Estimated by a model fitted to DFT

Task: estimate the ML-predicted r2SCAN+rVV10 result for orthorhombic Li<sub>2</sub>PdO<sub>2</sub> (011)/orthorhombic CaNb<sub>2</sub>O<sub>4</sub> (010).
Answer: work per unit area to separate the interface into two free surfaces 1.3 J/m2

Q: What does ML-predicted r2SCAN+rVV10 give for tetragonal Ti<sub>4</sub>O<sub>5</sub> (101)/cubic GaP (111)B (remark: this method failed a lab check: work of separation)?
A: The work per unit area to separate the interface into two free surfaces is 2.87 J/m2.

Task: estimate the ML-predicted r2SCAN+rVV10 result for tetragonal Ba<sub>2</sub>Nb<sub>5</sub>O<sub>9</sub> (001)/orthorhombic BaZnOS (010) (remark: this method failed a lab check: work of separation).
Answer: work per unit area to separate the interface into two free surfaces 0.67 J/m2

Task: estimate the ML-predicted r2SCAN+rVV10 result for hexagonal CuS (0001)/cubic Bi<sub>2</sub>Ru<sub>2</sub>O<sub>7</sub> (111).
Answer: work per unit area to separate the interface into two free surfaces 1.73 J/m2

Task: estimate the ML-predicted r2SCAN+rVV10 result for cubic Al (100)/cubic Ni (100).
Answer: work per unit area to separate the interface into two free surfaces 4.76 J/m2

Task: estimate the ML-predicted r2SCAN+rVV10 result for hexagonal SrAg<sub>5</sub> (0001)/orthorhombic FeP<sub>2</sub> (001) (remark: this method failed a lab check: work of separation).
Answer: work per unit area to separate the interface into two free surfaces 2.22 J/m2

Q: What does ML-predicted r2SCAN+rVV10 give for CuAu(101) on LiF(110) (rock salt structure) (remark: this method failed a lab check: a work of adhesion's change between two substrates)?
A: The reversible work per unit area to separate the interface into two free surfaces is 0.54 J/m2.

Task: estimate the ML-predicted r2SCAN+rVV10 result for tetragonal RuO<sub>2</sub> (110)/cubic FeNi<sub>3</sub> (100).
Answer: work per unit area to separate the interface into two free surfaces 3.08 J/m2

Task: estimate the ML-predicted r2SCAN+rVV10 result for hexagonal Ti (10-10)/rhombohedral MoB<sub>2</sub> (10-14).
Answer: work per unit area to separate the interface into two free surfaces 5.32 J/m2

Q: What does ML-predicted r2SCAN+rVV10 give for tetragonal ZrSiS (001)/cubic LaZn (100)?
A: The work per unit area to separate the interface into two free surfaces is 1.75 J/m2.

Task: estimate the ML-predicted r2SCAN+rVV10 result for tetragonal Cr<sub>5</sub>B<sub>3</sub> (001)/hexagonal Dy (10-10).
Answer: work per unit area to separate the interface into two free surfaces 3.97 J/m2

Task: estimate the ML-predicted r2SCAN+rVV10 result for monoclinic Lu<sub>2</sub>Si<sub>2</sub>O<sub>7</sub> (010)/orthorhombic RuGa<sub>2</sub> (010).
Answer: work per unit area to separate the interface into two free surfaces 1.11 J/m2